Approximate values from a learned model for real and hypothetical materials.

Zn0.875Mg0.125Te–InSb heterointerface on InAs(001)
functional: ML-HSE06 + spin-orbit coupling
remark: this method failed a lab check
barrier height for holes going from Zn0.875Mg0.125Te to InSb: -1.11 eV

Si–Si0.46875Ge0.53125 heterointerface on Ge(001)
functional: ML-HSE06 + spin-orbit coupling
remark: this method failed a lab check
barrier height for holes going from Si to Si0.46875Ge0.53125: -0.25 eV

AlAs0.8125P0.1875–In0.25Al0.1875Ga0.5625As heterointerface on InP(001)
functional: ML-HSE06 + spin-orbit coupling
remark: this method failed a lab check
barrier height for holes going from AlAs0.8125P0.1875 to In0.25Al0.1875Ga0.5625As: -0.41 eV

In0.5Ga0.5P/In0.5625Al0.4375P on GaP(110)
functional: ML-HSE06 + spin-orbit coupling
remark: this method failed a lab check
barrier height for holes going from In0.5Ga0.5P to In0.5625Al0.4375P: 0.21 eV